Calculated results with some random noise added

beta-Ga2O3 (C2/m), magnesium replacing a gallium atom paired with a Si_Ga substitution by approximate HSE06 → binding energy (positive if they attract) (between neutral defects) 3.93 eV
bulk 2H-MoS2, N_S-Se_S pair by approximate HSE06 (remark: N_S–Se_S(-1) has its parts in two layers) → binding energy (positive if they attract) (N_S(-1) + Se_S(0) → N_S–Se_S(-1)) 0 eV
sapphire (Al2O3), extra O atom between lattice sites immediately neighbouring O at an interstitial site by approximate HSE06 → binding energy (positive if they attract) (O_i(0) + O_i(+1) → O_i–O_i(+1)) 0.06 eV
monoclinic HfO2 (P21/c), Ca on Hf's site next to S on O's site by approximate HSE06 → binding energy for E_F pinned at mid-gap 0.18 eV
wurtzite AlN, complex of Mg on the Al site and a vacancy on the N site by approximate HSE06 → binding energy (positive if they attract) (Mg_Al(-1) + v_N(0) → Mg_Al–v_N(-1)) 0.09 eV
4H-SiC, Ga_Si-V_Si complex by approximate HSE06 (remark: Ga_Si–v_Si can rearrange into a lower defect; v_Si can rearrange into a lower defect) → association energy for Ga_Si(-1) + v_Si(-1) → Ga_Si–v_Si(-2) -0.63 eV
h-BN (P63/mmc), complex of Si substituting for B and substitutional Mg on the B site at nearest-neighbour separation by approximate HSE06 (remark: the host may rearrange around Mg_B–Si_B(-2)) → binding energy of the pair in charge state -2 1.02 eV
diamond cubic Si (Fd-3m), Bi on Si's site next to interstitial Ni by approximate HSE06 → neutral complex dissociation energy 0.06 eV
crystalline InGaZnO4, with Ga and Zn ordered in rows, W substituting for In next to Zn on the Ga site by approximate HSE06 → energy lowering upon pairing, W_In(+2) + Zn_Ga(-1) → W_In–Zn_Ga(+1) 0.8 eV
hexagonal GeO2, nearest-neighbour configuration of the Hf-on-Ge substitution and Y substituting for Ge by approximate HSE06 (remark: Hf_Ge–Y_Ge(-1) is lower with its parts further apart; Y_Ge can rearrange into a lower defect) → pair binding energy (Hf_Ge(0) + Y_Ge(-1) → Hf_Ge–Y_Ge(-1)) -0.32 eV
monoclinic ZrO2 (P21/c), Mg on Zr's site next to Sr on Zr's site by approximate HSE06 (remark: the host may rearrange around Mg_Zr–Sr_Zr(0); the host may rearrange around Mg_Zr(+2); the host may rearrange around Sr_Zr(+2)) → pair binding energy for a Fermi level at the host's own trapped hole's level 0.04 eV
α-quartz SiO2, Ge in place of one Si atom next to an extra, interstitial O atom by approximate HSE06 → binding energy (positive if they attract) (Ge_Si(0) + O_i(0) → Ge_Si–O_i(0)) -0.05 eV